Machine-learning estimates, not calculations

We ran surrogate r2SCAN on the Zr_Zn–V_Zn complex in charge state 0 in wurtzite ZnO and found that its migration barrier is 1.45 eV. When the As_N-V_N pair in wurtzite AlN (space group P63mc) is calculated with ML-estimated HSE06 (remark: shallow levels aren't counted), the +2/+1 level relative to the VBM is 1.09 eV. When the As_O-Zn_Ga pair in β-Ga2O3 is calculated with ML-HSE06, the pair binding energy (As_O(+3) + Zn_Ga(-1) → As_O–Zn_Ga(+2)) is 1.85 eV. We ran estimated HSE06 on the Si-on-O substitution in the first coordination shell of the S-on-O substitution in alpha-Al2O3 (space group R-3c) and found that its neutral-state association energy is 1.17 eV. When interstitial Mn next to Sc at a site normally held by Hf in HfZrO4 (space group Pc) (an ordered alloy) is calculated with ML-HSE06 (remark: shallow levels aren't counted), the location of ε(+1/0) above the valence band edge is 3.05 eV. We ran estimated HSE06 on a nearest-neighbor pair of a H interstitial and Mo at a Ga site in zinc-blende GaAs (space group F-43m) and found that its neutral-state association energy is 1.38 eV. We ran ML-HSE06 on interstitially diffusing N, q = +1 in SnO (tetragonal) and found that its migration barrier is 1.43 eV. We ran ML-predicted HSE06 on a complex of Ti occupying one Si site and a single Ti atom replacing Si at nearest-neighbour separation in 4H-SiC (space group P63mc) (remark: shallow levels aren't counted) and found that its 0/-1 level relative to the VBM is 2.85 eV. When an extra, interstitial F atom beside Be replacing an In atom in cubic InP (space group F-43m) is calculated with estimated HSE06 (remark: shallow levels aren't counted), the (0/-1) level measured from the valence band maximum is 0.9 eV. We ran estimated HSE06 on Fe on Mg's site next to interstitial Fe in rock-salt MgO and found that its binding energy (positive if they attract) (Fe_Mg(0) + Fe_i(+1) → Fe_Mg–Fe_i(+1)) is 0.58 eV. We ran ML-estimated HSE06 on the 1NN complex of the C_Si substitutional defect with the Ba_Si substitutional defect in alpha-quartz SiO2 (space group P3221) (remark: shallow levels aren't counted) and found that its 0/-1 thermodynamic level (from VBM) is 2.65 eV. When B occupying one Hf site and one Se atom in place of a host O atom on neighbouring sites in monoclinic HfO2 is calculated with ML-estimated HSE06, the charge-neutral pair binding energy is 3.05 eV. When the C_i defect and one Ta atom in place of a host La atom side by side in hexagonal La2O3 is calculated with ML-HSE06, the charge-conserving binding energy for Ta_La(-1) + C_i(-2) → Ta_La–C_i(-3) is 1.31 eV. When interstitial Te carrying total charge 0 in ZrSiO4 (space group I41/amd) (zircon-type) is calculated with estimated r2SCAN, the rate-limiting migration barrier is 0.33 eV. When the Mg_Si-N_i pair in zinc-blende SiGe (an ordered alloy) is calculated with estimated HSE06, the binding energy (positive if they attract) (Mg_Si(0) + N_i(+1) → Mg_Si–N_i(+1)) is 0.99 eV. When P on B's site next to interstitial Fe in bulk hexagonal BN is calculated with ML-estimated HSE06, the binding energy for P_B(+2) + Fe_i(+1) → P_B–Fe_i(+3) is -1.94 eV. When Sc on Ca's site next to Y on Ca's site in CaF2 (space group Fm-3m) is calculated with ML-predicted HSE06 (remark: shallow levels aren't counted), the charge transition level (+1/0) below the conduction band minimum is 1.47 eV. We ran ML-estimated HSE06 on Si at a N site beside Al on the Ga site in α-GaN and found that its pair binding energy at total charge 0 is -0.16 eV. We ran estimated HSE06 on the Cu_Ge-F_i complex in germanium (remark: shallow levels aren't counted) and found that its transition level above valence band (0/-2) is 0.38 eV. When vacancy-assisted W on Zn sites (with V_Zn), q = 0 in ZnTe (space group F-43m) (zinc-blende) is calculated with ML-estimated r2SCAN, the migration barrier is 1.79 eV. We ran ML-estimated HSE06 on the 1NN complex of a single K interstitial with Sr substituting for La in rhombohedral LaAlO3 and found that its complex binding energy for total charge +2 is 0.11 eV. We ran ML-predicted HSE06 on the O_N-N_i complex in beta-Si3N4 (space group P63/m) and found that its charge-neutral pair binding energy is 3.83 eV. We ran ML-predicted HSE06 on a complex of the gallium vacancy and a chlorine atom at an interstitial site in zinc-blende GaP (space group F-43m) and found that its fixed-charge binding energy for v_Ga(-2) + Cl_i(+1) → v_Ga–Cl_i(-1) is 2.42 eV. We ran surrogate HSE06 on Be on the Ga sublattice next to the Re-on-In substitution in CuAu-type InGaAs2 (an ordered alloy) and found that its fixed-charge binding energy (q = 0) is 0.25 eV. When Mg substituting for Si paired with Si replacing a Hf atom in hafnon, HfSiO4 is calculated with estimated HSE06 (remark: shallow levels aren't counted), the (+1/0) level measured from the valence band maximum is 0.86 eV. We ran ML-estimated HSE06 on a complex of Sb replacing a Ti atom and an extra, interstitial Fe atom in tetragonal SrTiO3 (remark: shallow levels aren't counted) and found that its +4/+3 charge-state transition energy above the VBM is 1.02 eV. We ran ML-r2SCAN on La on B moving with a neighbouring V_B with charge -1 in BAs (space group F-43m) (zinc-blende) and found that its diffusion barrier is 3.83 eV. When N replacing a Se atom paired with a Li_i interstitial in bulk 2H-WSe2 is calculated with ML-predicted HSE06, the binding energy in the neutral charge state is 1.8 eV. When a complex of substitutional gallium on the beryllium sublattice and the beryllium vacancy in wurtzite BeO is calculated with surrogate HSE06 (remark: shallow levels aren't counted), the transition level below conduction band (+1/0) is 8.34 eV. We ran estimated HSE06 on the nearest-neighbour pair of the F_i defect and Ni on the Cu sublattice in Cu2O (space group Pn-3m) (remark: shallow levels aren't counted) and found that its transition level above valence band (0/-1) is 1.04 eV. When a complex of the W_Al substitutional defect and the Ag_Al substitutional defect at nearest-neighbour separation in zinc-blende AlAs is calculated with surrogate HSE06, the binding energy at E_F = mid-gap is 0.94 eV. We ran surrogate HSE06 on the Al_Sn-Co_i complex in rutile SnO2 and found that its complex binding energy, Al_Sn(-1) + Co_i(+1) → Al_Sn–Co_i(0) is 0.84 eV.